formula; theory; remark; result
Ge/AlGaAs (Al fraction 0.625) grown on Ge(001); ML-HSE06 + SOC; this method failed a lab check; VBO (Ge − Al0.625Ga0.375As) 0.96 eV
MgTe/Mg0.25Zn0.4375Cd0.3125S on GaAs(001); ML-HSE06 + SOC; this method failed a lab check; VBO (MgTe − Mg0.25Zn0.4375Cd0.3125S) 1.38 eV
AlGaP (Al fraction 0.1875)/Si grown on GaP(001); ML-HSE06 + SOC; this method failed a lab check; VBO (Al0.1875Ga0.8125P − Si) -0.28 eV
InAs/In0.8125Al0.1875As0.8125Sb0.1875 grown on InAs(001); ML-HSE06 + SOC; this method failed a lab check; VBO (InAs − In0.8125Al0.1875As0.8125Sb0.1875) -0.10 eV
In0.25Ga0.75As0.8125P0.1875/InGaSb (In fraction 0.3125) grown on InP(001); ML-HSE06 + SOC; this method failed a lab check; VBO (In0.25Ga0.75As0.8125P0.1875 − In0.3125Ga0.6875Sb) -0.89 eV
In0.5Al0.5As0.9375Sb0.0625/InAs grown on Ge(110); ML-HSE06 + SOC; this method failed a lab check; VBO (In0.5Al0.5As0.9375Sb0.0625 − InAs) -0.32 eV
InAsP (P fraction 0.0625)/GaSb grown on In0.8125Ga0.1875P(110); ML-HSE06 + SOC; this method failed a lab check; VBO (InAs0.9375P0.0625 − GaSb) -0.72 eV
Zn0.25Cd0.75S0.5Te0.5/AlAsSb (Sb fraction 0.9375) grown on GaAs0.125Sb0.875(001); ML-HSE06 + SOC; this method failed a lab check; VBO (Zn0.25Cd0.75S0.5Te0.5 − AlAs0.0625Sb0.9375) -0.81 eV
In0.1875Al0.8125As/In0.75Al0.25As0.25P0.75 on InP(110); ML-HSE06 + SOC; this method failed a lab check; VBO (In0.1875Al0.8125As − In0.75Al0.25As0.25P0.75) 0.09 eV
In0.375Al0.625As0.75P0.25/InGaAs (In fraction 0.25) grown on Ga0.25Al0.75As(001); ML-HSE06 + SOC; this method failed a lab check; VBO (In0.375Al0.625As0.75P0.25 − In0.25Ga0.75As) -0.43 eV
InAsP (P fraction 0.875)/GaAsSb (Sb fraction 0.25) grown on GaP(001); ML-HSE06 + SOC; this method failed a lab check; VBO (InAs0.125P0.875 − GaAs0.75Sb0.25) -0.61 eV
ZnTe/AlPSb (Sb fraction 0.6875) grown on ZnTe(001); ML-HSE06 + SOC; this method failed a lab check; VBO (ZnTe − AlP0.3125Sb0.6875) -0.22 eV